| Compound | Space group | Functional | Resistivity times mean free path [×10⁻¹⁶ Ω m²] |
|---|---|---|---|
| In13Ge3 | Amm2 | ML-DFT-r2SCAN | 14.6 |
| Sc2Mo4Ga3Al | P-4m2 | ML-DFT-r2SCAN | 18.1 |
| Ba8NiPd3 | C222 | ML-DFT-r2SCAN | 59.9 |
| V4Mn4Mo5 | C2/m | ML-DFT-r2SCAN | 15.7 |
| Ba5SrMg6Zn6Ni8 | I4/mmm | ML-DFT-r2SCAN | 25.4 |
| ScMnRhSi2 | P42/ncm | ML-DFT-r2SCAN | 26.5 |
| Y4Ni9Tl24 | P4/mmm | ML-DFT-r2SCAN | 24.3 |
| ordered Ba0.5Ca0.5AlSi0.5Ge0.5 | P-6m2 | ML-DFT-r2SCAN | 26.2 |
| Tb2PtAl6Si4 | R-3m | ML-DFT-r2SCAN | 24.6 |
| AlMgIr2 | Fm-3m | ML-DFT-r2SCAN | 9.4 |
| Y3PdAl3 | C2/m | ML-DFT-r2SCAN | 25.7 |
| MgPd4Ga2Al | C2/m | ML-DFT-r2SCAN | 9.9 |